Approximate values: calculated results with some random noise added.

With approximate r²SCAN+rVV10 with HSE06 band edges, the conduction offset (film less substrate) for NdSe2(100) (P21/c) on BaTiO3(100) (Amm2) (remark: 4f levels left out) is about -1.7 eV.
The approximate r²SCAN+rVV10 with HSE06 band edges functional places the conduction offset (film less substrate) for GeO2(10-10) (P3121) on PbZrO3(011) (Pbam) at about -0.05 eV.
The approximate r²SCAN+rVV10 with HSE06 band edges data give the conduction offset (film less substrate) for CaPtO3(001) (Cmcm) on BP(100) (F-43m) as about 0.5 eV.
Q: What is the approximate r²SCAN+rVV10 with HSE06 band edges conduction offset (film less substrate) for TeO3(01-12) (R-3c) on SiO2(10-10) (P3221)? A: -4.40 eV.
Next is SrCl2(111) (Fm-3m) on SrAu2O4(110) (I41/a), where approximate r²SCAN+rVV10 with HSE06 band edges puts the conduction offset (film less substrate) at 2.48 eV.
If you need the conduction offset (film less substrate) for Cu2ZnSnS4(100) (I-4) on HfZrO4(001) (P-1) [baddeleyite (001)], approximate r²SCAN+rVV10 with HSE06 band edges gives about -1.32 eV.
System: P63/m Si3N4(10-10) on R-3m Bi2Te2S(0001); functional: approximate r²SCAN+rVV10 with HSE06 band edges; conduction offset (film less substrate): 4.13 eV.
Approximate r²SCAN+rVV10 with HSE06 band edges conduction offset (film less substrate) for P4/nmm SnO(001) on Fd-3m MgSc2S4(100): 0.1 eV.
Modelling P-62m CaAgAs(10-10) on P63/mmc MoS2(0001) with approximate r²SCAN+rVV10 with HSE06 band edges, one finds that the conduction offset (film less substrate) is about -0.5 eV.
System: Pna21 CdP2(100) on Fm-3m ZrO2(110); functional: approximate r²SCAN+rVV10 with HSE06 band edges; conduction offset (film less substrate): 0.0 eV.
Checked the approximate r²SCAN+rVV10 with HSE06 band edges conduction offset (film less substrate) for Ca2ZnN2(001) (I4/mmm) on InGaAs2(100) (P-4m2) [zincblende (110)] and got 1.66 eV.
We report the approximate r²SCAN+rVV10 with HSE06 band edges conduction offset (film less substrate) for HfO2(110) (Fm-3m) on Ca2SiO4(010) (Pnma) as about -0.53 eV.
Approximate r²SCAN+rVV10 with HSE06 band edges conduction offset (film less substrate) for NbFeSb(110) (F-43m) on AlInAs2(100) (P-4m2) [zincblende (110)]: about 0.21 eV.
The approximate r²SCAN+rVV10 with HSE06 band edges value of the conduction offset (film less substrate) for CdP2(100) (Pna21) on Bi2MoO6(100) (Pca21) is 1.33 eV.
With approximate r²SCAN+rVV10 with HSE06 band edges, the conduction offset (film less substrate) for BaSb2O6(10-12) (P-31m) on HfZrO4(001) (P-1) [baddeleyite (001)] is about 0.15 eV.
